Values estimated by a neural network for real and hypothetical materials (not simulated directly)

We ran ML-r2SCAN on Ti6MnSb (Pcca) and found that its Drude plasma frequency calculated with r2SCAN is 1.8 eV.
We ran ML-r2SCAN on V4AlN (Imma) and found that its Drude plasma frequency calculated with r2SCAN is 2.4 eV.
We ran ML-r2SCAN on La2CoAl8 (P4/mmm) and found that its plasma frequency is 4.1 eV.
We ran ML-r2SCAN on CaFe3 (P6_3/mmc) and found that its plasma frequency is 3.2 eV.
When La6Sb2PCr3 (C2/m) is calculated with ML-r2SCAN+rVV10, the plasma frequency is 1.5 eV.
When MgGa7 (C2/m) is calculated with ML-r2SCAN, the plasma frequency is 8.8 eV.
When Nb3WMo6 (P21/m) is calculated with ML-r2SCAN, the plasma frequency is 6.6 eV.
When MgCu3 (R-3m) is calculated with ML-r2SCAN, the plasma frequency is 7.4 eV.
When Fe2Pd3Pt (Cmmm) is calculated with ML-r2SCAN, the plasma frequency is 5.4 eV.
When LaPt3P (I4mm) is calculated with ML-r2SCAN, the plasma frequency is 3.8 eV.
We ran ML-r2SCAN on Mn10Zn4As3Pt (P4/mmm) and found that its plasma frequency is 2.8 eV.
We ran ML-r2SCAN, from the Fermi surface on AgRuSbO6 (C2/c) and found that its average plasma frequency ω_p is 0.6 eV.
We ran ML-r2SCAN on Ti2Ga3Al2 (R-3m) and found that its plasma frequency is 3.4 eV.
When La8BiSb2 (Immm) is calculated with ML-r2SCAN, the plasma frequency is 2.4 eV.
We ran ML-r2SCAN on Sr8Tb3Mg9Zn2Cu3 (C2/m) and found that its plasma frequency is 2.4 eV.
When YPd3Ga4 (P4/mmm) is calculated with ML-r2SCAN, the plasma frequency is 6.1 eV.
We ran ML-r2SCAN on Y3Mg3PtGe2 (P-62m) and found that its plasma frequency is 2.4 eV.
We ran ML-r2SCAN on Y4PdAl3 (P4/mmm) and found that its plasma frequency is 3.3 eV.
When Ti6Mn2Fe9Mo (R-3m) is calculated with ML-r2SCAN, the plasma frequency is 2.6 eV.
When Sc8HgSb3Te4 (R-3m) is calculated with ML-r2SCAN+rVV10, the plasma frequency is 2.8 eV.
We ran ML-r2SCAN on AlGaCu3SiNi6 (I4/mmm) and found that its plasma frequency is 5.2 eV.
When Ca2Pd2Pt4Ge (I4/mmm) is calculated with ML-r2SCAN, the plasma frequency is 3.2 eV.
We ran ML-r2SCAN on GaRh5Al6 (Immm) and found that its plasma frequency is 4.2 eV.
When MnAl3Pt6Au6 (Pbcm) is calculated with ML-r2SCAN, the plasma frequency is 4.5 eV.